# Approximate values from a learned model for materials that may not exist (not calculations)

We ran ML-HSE06+SOC on the AlAs/Si0.5Ge0.5 heterojunction on a (001) Ge substrate (remark: this method failed a lab check) and found that its valence band offset Ev(AlAs) − Ev(Si0.5Ge0.5) is -0.8 eV.